Estimates, from a fitted model

ML-estimated volume per atom [Å³]
Sr$_2$MnGaO$_{3.1}$F$_{2.9}$, 13.14
SmLiGeO$_4$, 11.99
Fe$_2$CoSe$_4$, 17.42
PbNiYb, 20.8
Cs2NaFe(ON)6, 16.30
BaLaCuS3, 24.5
LaNaS$_2$O$_6$, 13.79
PH$_7$CNO$_4$, 8.67
Rb$_5$H$_6$PS$_8$O$_{32}$, 14.39
Ba3Fe2P6H6S18, 20.9
V$_2$Si$_2$As$_4$O$_{19}$, 12.78
Sn$_4$TlRbN$_4$, 20.3
SrVH3O5, 11.16
Li$_{0.85}$Co$_{0.0075}$Mn$_{0.0675}$NbSe$_3$, 21.7
Na6Zr3Pt2S13, 21.0
Si$_5$H$_8$Br$_4$, 19.14
V$_2$PdSr$_2$O$_9$ (No. 11), 13.91
Fe$_3$EuK$_6$O$_9$, 17.11
Cu$_3$Nd$_2$RbTe$_5$, 28.6
K4ScH12C6Br2O2, 13.77
InHg$_2$AgS$_4$, 24.7
Rb2MgSbO4, 17.27
TeP$_2$F$_{14}$, 14.50
Ag18H2I2NO2F5, 16.81
Y$_{0.68}$Ca$_{0.32}$MnO$_3$, 11.15
Y0.7Pr0.3O4 (P4/mbm), 13.49
MgAlBr3, 27.0
K0.04Na0.96MnAs, 21.2
KFe$_3$As$_4$Li$_2$S$_{16}$, 22.3
InS$_3$, 22.7
H$_{14}$Co$_3$P$_2$O$_{15}$F$_3$, 8.71
V$_2$Rb$_2$H$_2$O$_7$, 15.06